Machine-learning estimates, not calculations

At the ML-predicted DFT-HSE06 level, As on O's site next to S on O's site in InGaZnO4 in P2/m (an ordered alloy) shows an E_bind for As(O)⁺³ + S(O)⁰ ⇌ (As(O)–S(O))⁺³ (isolated defects minus complex) of 1.02 eV.

At the ML-predicted DFT-HSE06 level, a pair made of substitutional Ti on the B site and substitutional As on the N site in h-boron nitride in P6₃/mmc (remark: shallow levels aren't counted) shows a (0/-1) charge transition level above the VBM of 4.24 eV.

According to ML-DFT-r2SCAN, vacancy-assisted diffusion of substitutional C on Zn sites in zinc-blende ZnTe (charge state -2) has a migration barrier of 2.06 eV.

According to ML-estimated DFT-HSE06, a pair made of substitutional Ti on the Hf site and substitutional P on the Hf site in monoclinic hafnia (remark: shallow levels aren't counted) has a (+1/0) charge transition level above the VBM of 3.58 eV.

At the ML-DFT-HSE06 level, a pair made of a Si interstitial and Cd at a substitutional site in diamond cubic silicon in Fd3̄m (remark: shallow levels aren't counted) shows a (+2/+1) charge transition level above the VBM of 0.31 eV.

According to ML-estimated DFT-HSE06, a pair made of an O-on-N antisite and substitutional As on the O site in sinoite (disilicon dinitride oxide) has an E_bind for As(O)⁺¹ + O(N)⁺¹ ⇌ (As(O)–O(N))⁺² (isolated defects minus complex) of -0.24 eV.

According to ML-estimated DFT-HSE06, a pair made of interstitial H and substitutional K on the Ga site in wurtzite gallium nitride has an E_bind for neutral pair from neutral constituents (isolated defects minus complex) of 3.96 eV.

According to estimated DFT-HSE06, a pair made of an In vacancy and substitutional Li on the In site in cubic indium phosphide in F4̄3m has an E_bind for neutral pair from neutral constituents (isolated defects minus complex) of 1.28 eV.

According to ML-predicted DFT-HSE06, a pair made of interstitial vanadium and substitutional P on the O site in wurtzite zinc oxide (remark: shallow levels aren't counted) has a (+1/0) charge transition level below the CBM of 0.06 eV.

At the ML-estimated DFT-HSE06 level, a pair made of interstitial Cu and In at a substitutional site in C (carbon) in Fd3̄m shows an E_bind for neutral pair from neutral constituents (isolated defects minus complex) of 3.83 eV.

According to ML-DFT-HSE06, a pair made of substitutional Cl on the O site and substitutional C on the O site in bixbyite indium(III) oxide has an E_bind for C(O)⁺² + Cl(O)⁺¹ + 2 e⁻ ⇌ (C(O)–Cl(O))⁺¹ (isolated defects minus complex) of 0.06 eV.

According to ML-DFT-HSE06, diffusion of interstitial Ge in β-silicon nitride (charge state -2) has a migration barrier of 0.41 eV.

At the ML-predicted DFT-HSE06 level, a pair made of interstitial Ni and a La vacancy in hexagonal lanthana in P3̄m1 shows an E_bind for E_F = E_v + E_g/2 (isolated defects minus complex) of 2.08 eV.

According to surrogate DFT-HSE06, a pair made of interstitial Cu and a Ge vacancy in α-germanium (remark: shallow levels aren't counted) has a (0/-1) charge transition level above the VBM of 0.16 eV.

According to ML-estimated DFT-HSE06, a pair made of substitutional Y on the Zr site and substitutional Re on the Zr site in monoclinic zirconium dioxide in P2₁/c (remark: shallow levels aren't counted) has a (-1/-2) charge transition level above the VBM of 4.95 eV.

According to surrogate DFT-r2SCAN, diffusion of interstitial Ga in α-quartz silica (charge state -1) has a migration barrier of 0.82 eV.

At the ML-DFT-HSE06 level, Ag on Si's site next to Ge on Si's site in 3C-SiC in F-43m (remark: shallow levels aren't counted) shows a (-2/-3) charge transition level above the VBM of 2.11 eV.

At the estimated DFT-r2SCAN level, diffusion of interstitial Co in rock-salt magnesium oxide (charge state +2) shows a migration barrier of 0.67 eV.

According to estimated DFT-r2SCAN, diffusion of interstitial Zr in zinc-blende ZnSe (charge state +1) has a migration barrier of 1.54 eV.

At the ML-predicted DFT-HSE06 level, Ge on Al's site next to Nb on Al's site in wurtzite AlN in P63mc shows an E_bind for Ge(Al)⁰ + Nb(Al)⁰ ⇌ (Ge(Al)–Nb(Al))⁰ (isolated defects minus complex) of 1.06 eV.

At the surrogate DFT-r2SCAN level, Mn migration by the interstitial mechanism in GaSb in F-43m (zinc-blende, charge +1) shows a migration barrier of 0.32 eV.

According to surrogate DFT-HSE06, a pair made of interstitial vanadium and substitutional N on the As site in zinc-blende gallium arsenide has an E_bind for N(As)⁰ + vanadiumᵢ⁰ + e⁻ ⇌ (N(As)–vanadiumᵢ)⁻¹ (isolated defects minus complex) of 0.59 eV.

According to estimated DFT-HSE06, Mg on Ti's site next to interstitial Cl in anatase TiO2 in I41/amd (remark: shallow levels aren't counted) has a (+1/-1) charge transition level above the VBM of 1.17 eV.

According to ML-predicted DFT-r2SCAN, vacancy-assisted diffusion of substitutional Cd on Ti sites in rock-salt titanium nitride has a migration barrier of 3.47 eV.